According to ML-r²SCAN, Ca11Sc2Cr2In2As2O15 [#139] has a largest sphere-integrated spin magnetisation of 3.0 μ_B.

According to ML-r²SCAN, VCu2PO7 [P-1] has a largest sphere-integrated spin magnetisation of 0.7 μ_B.

According to ML-r2SCAN+U, Ni(ClO3)2 [#31] has a largest sphere-integrated spin magnetisation of 1.7 μ_B.

At the ML-r²SCAN level, La2MgCrAs [P4/mmm] shows a largest sphere-integrated spin magnetisation of 3.2 μ_B.

According to ML-r²SCAN, the manganese palladium silicide Mn2Pd5Si [#65] has a largest sphere-integrated spin magnetisation of 4.2 μ_B.

According to ML-r²SCAN, the cesium lithium iridium fluoride CsLiIrF6 [#46] has a largest sphere-integrated spin magnetisation of 0.5 μ_B.

According to ML-r²SCAN, the chromium nickel germanide CrNiGe [#194] has a largest sphere-integrated spin magnetisation of 3.1 μ_B.

At the ML-r²SCAN level, intermetallic Y5CoRh2 [#55] shows a largest sphere-integrated spin magnetisation of 1.3 μ_B.

At the ML-r2SCAN+U level, Sr2AlVO6 [P21/m] shows a largest sphere-integrated spin magnetisation of 0.9 μ_B.

According to ML-r²SCAN, LaIr4Co4 [P42/n] has a largest sphere-integrated spin magnetisation of 1.9 μ_B.

According to ML-r²SCAN, intermetallic Ti5MnPd6 [#65] has a largest sphere-integrated spin magnetisation of 4.0 μ_B.

According to ML-r²SCAN, the nickel gold antimonide Ni3AuSb12 [#148] has a largest sphere-integrated spin magnetisation of 0.3 μ_B.

According to ML-r2SCAN+U, TiCaCo2Fe2O7 [#1] has a largest sphere-integrated spin magnetisation of 3.4 μ_B.

According to ML-r2SCAN+rVV10, Np9H3Co2FO6 [P21/c] has a largest sphere-integrated spin magnetisation of 3.5 μ_B.

At the ML-r²SCAN level, intermetallic InCuGa [#194] shows a largest sphere-integrated spin magnetisation of 0.3 μ_B.

At the ML-r2SCAN+U level, Mg14CrVN16 [P3] shows a largest sphere-integrated spin magnetisation of 1.2 μ_B.

According to ML-r²SCAN, intermetallic Mg3Sc2MnRh6 [#12] has a largest sphere-integrated spin magnetisation of 3.9 μ_B.

According to ML-r2SCAN+rVV10, C6H10EuN3O11V2 [#15] has a largest sphere-integrated spin magnetisation of 6.0 μ_B.

At the ML-r²SCAN level, intermetallic Tm2TaCo3 [#194] (remark: 4f moments left out) shows a largest sphere-integrated spin magnetisation of 0.8 μ_B.

At the ML-r²SCAN level, the tantalum cobalt boride TaCoB2 [#26] shows a largest sphere-integrated spin magnetisation of 0.7 μ_B.

At the ML-r2SCAN+U level, the barium cobalt molybdenum oxide Ba3Co2MoO9 [#187] shows a largest sphere-integrated spin magnetisation of 2.7 μ_B.

According to ML-r²SCAN, the chromium tin selenide CrSn2Se4 [#12] has a largest sphere-integrated spin magnetisation of 3.2 μ_B.

According to ML-r²SCAN, the strontium yttrium copper selenide SrYCuSe3 [#12] has a largest sphere-integrated spin magnetisation of 0.6 μ_B.

According to ML-r²SCAN, intermetallic La5Al2Cu [#140] has a largest sphere-integrated spin magnetisation of 0.1 μ_B.